Estimated by a model fitted to DFT

Arsenic substituting for hafnium paired with nitrogen substituting for oxygen in baddeleyite-type hafnium oxide was studied in ML-estimated HSE06 (remark: shallow levels aren't counted), where its Ec − ε(4+/0) equals 4.12 eV.
Migration of the In_Au–V_Au pair in fcc gold (space group Fm-3m) was studied in ML-estimated r2SCAN, where its migration barrier equals 0.87 eV.
A boron substitutional paired with a tellurium substitutional in carbon (space group Fd-3m) was studied in ML-HSE06, where its E_bind for p-type limit, EF = Ev (positive if bound) equals 2.92 eV.
Within ML-estimated HSE06, a vacancy of N next to interstitial Na in wurtzite GaN (space group P63mc) is found to have an E_bind for V_N^{×} + Na_i^{•} ⇌ (V_N–Na_i)^{•} (positive if bound) of 0.54 eV.
Within ML-predicted HSE06, cobalt in an interstitial position paired with a native gallium interstitial in IGZO (space group P2/m) (alloy with ordered site occupancy) (remark: shallow levels aren't counted) is found to have an ε(4+/2+) − Ev of 2.03 eV.
Within ML-predicted HSE06, tellurium substituting for silicon paired with hydrogen in an interstitial position in 4H-silicon carbide (space group P6_3mc) is found to have an E_bind for Te_Si^{••} + H_i′ ⇌ (Te_Si–H_i)^{•} (positive if bound) of 1.54 eV.
A lanthanum substitutional paired with oxygen in an interstitial position in germanium-I was studied in ML-predicted HSE06 (remark: shallow levels aren't counted), where its ε(+/-) − Ev equals 0.41 eV.
Within surrogate HSE06, Mo_i migration in wurtzite zinc oxide (space group P6_3mc) (+3 charge state) is found to have a migration barrier of 1.29 eV.
Within surrogate HSE06, indium substituting for zirconium paired with cobalt in an interstitial position in baddeleyite (zirconia) is found to have an E_bind for In_Zr′ + Co_i^{•••} ⇌ (In_Zr–Co_i)^{••} (positive if bound) of 1.03 eV.
Within estimated HSE06, sodium substituting for aluminum paired with chlorine in an interstitial position in wurtzite aluminum nitride (space group P6_3mc) is found to have an E_bind for Na_Al^{×} + Cl_i^{•} ⇌ (Na_Al–Cl_i)^{•} (positive if bound) of 1.23 eV.
Scandium substituting for gallium paired with sodium in an interstitial position in beta-gallium oxide was studied in surrogate HSE06, where its E_bind for Sc_Ga^{×} + Na_i^{•} ⇌ (Sc_Ga–Na_i)^{•} (positive if bound) equals 0.07 eV.
Calcium substituting for aluminum paired with hafnium substituting for aluminum in sapphire (alumina) was studied in surrogate HSE06, where its E_bind for neutral pair from neutral constituents (positive if bound) equals 6.5 eV.
Copper in an interstitial position paired with copper in an interstitial position in diamond cubic silicon was studied in estimated HSE06, where its E_bind for neutral pair from neutral constituents (positive if bound) equals 0.63 eV.
Migration of the Ge_Si–V_Si pair in orthorhombic nickel monosilicide (space group Pnma) was studied in estimated r2SCAN, where its migration barrier equals 1.59 eV.
Within surrogate HSE06, a phosphorus antisite on the indium site paired with manganese in an interstitial position in zincblende indium phosphide (remark: shallow levels aren't counted) is found to have an Ec − ε(+/0) of 0.21 eV.
Within surrogate HSE06, Cl on N's site next to interstitial H in BN (space group F-43m) is found to have an E_bind for EF = Ev + Eg/2 (positive if bound) of 0.88 eV.
Lanthanum substituting for hafnium paired with scandium substituting for hafnium in ordered Hf0.5Zr0.5O2 (space group Pc) (alloy with ordered site occupancy) was studied in surrogate HSE06, where its E_bind for La_Hf′ + Sc_Hf′ ⇌ (La_Hf–Sc_Hf)′′ (positive if bound) equals -0.12 eV.
Within estimated HSE06, boron substituting for gallium paired with tellurium substituting for arsenic in CuAu-I ordered In0.5Ga0.5As (space group P-4m2) (alloy with ordered site occupancy) is found to have an E_bind for B_Ga^{×} + Te_As^{•} ⇌ (B_Ga–Te_As)^{•} (positive if bound) of 0 eV.
Within estimated HSE06, S on O's site next to a vacancy of O in Cu2O (space group Pn-3m) is found to have an E_bind for S_O^{×} + V_O^{×} ⇌ (S_O–V_O)^{×} (positive if bound) of 0.08 eV.
Within ML-predicted HSE06, indium substituting for yttrium paired with tin substituting for yttrium in bixbyite yttrium oxide is found to have an E_bind for neutral pair from neutral constituents (positive if bound) of 0.15 eV.
Within ML-r2SCAN, P_i migration in rocksalt magnesium oxide (space group Fm-3m) (+5 charge state) is found to have a migration barrier of 3.44 eV.
Within ML-HSE06, indium substituting for tin paired with indium substituting for tin in rutile tin dioxide (remark: shallow levels aren't counted) is found to have an ε(0/-) − Ev of 0.92 eV.
Within ML-estimated HSE06, potassium in an interstitial position paired with lithium in an interstitial position in rutile germanium dioxide (space group P4_2/mnm) is found to have an E_bind for K_i^{•} + Li_i^{•} + 2 e⁻ ⇌ (K_i–Li_i)^{×} (positive if bound) of -0.11 eV.
Within estimated HSE06, interstitial C next to interstitial Cr in hexagonal La2O3 (space group P-3m1) (remark: shallow levels aren't counted) is found to have an Ec − ε(8+/7+) of 4.55 eV.
Magnesium substituting for silicon paired with tin substituting for silicon in β-silicon nitride was studied in ML-predicted HSE06, where its E_bind for n-type limit, EF = Ec (positive if bound) equals -1.43 eV.
Interstitial Na next to interstitial Na in alpha-quartz SiO2 (space group P3221) was studied in estimated HSE06, where its E_bind for neutral pair from neutral constituents (positive if bound) equals 3.46 eV.
Within surrogate HSE06, tantalum substituting for titanium paired with carbon in an interstitial position in antiferrodistortive strontium titanate is found to have an E_bind for Ta_Ti^{•} + C_i^{••} ⇌ (Ta_Ti–C_i)^{•••} (positive if bound) of 0.01 eV.
Within ML-estimated HSE06, platinum substituting for germanium paired with hydrogen in an interstitial position in zincblende Si0.5Ge0.5 (space group F-43m) (alloy with ordered site occupancy) is found to have an E_bind for Pt_Ge^{×} + H_i′ ⇌ (Pt_Ge–H_i)′ (positive if bound) of 1.05 eV.
Within estimated HSE06, selenium substituting for phosphorus paired with selenium substituting for phosphorus in 3C-gallium phosphide is found to have an E_bind for neutral pair from neutral constituents (positive if bound) of -0.36 eV.
Within estimated HSE06, O on As's site next to Re on Ga's site in zinc-blende GaAs (space group F-43m) is found to have an E_bind for O_As′ + Re_Ga^{×} ⇌ (O_As–Re_Ga)′ (positive if bound) of 0.8 eV.
Within estimated HSE06, chlorine substituting for sulfur paired with fluorine substituting for sulfur in 2H-molybdenum disulfide (space group P6_3/mmc) (remark: shallow levels aren't counted) is found to have an ε(2+/+) − Ev of 0.22 eV.